Estimates, from a fitted model

# ML-estimated direct band gap [eV]
Co0.7Cu0.3H2O2 2.90
Ca2BiNbO6 3.69
Rb₂MgGe₂ 1.00
Ru(GeN)₃ 2.16
GaTe0.8Se0.2 1.42
Ba₀.₁Mg₀.₉O 6.19
RuS1.88Se0.04 1.77
K₁₁V₉HO₂₇ 4.06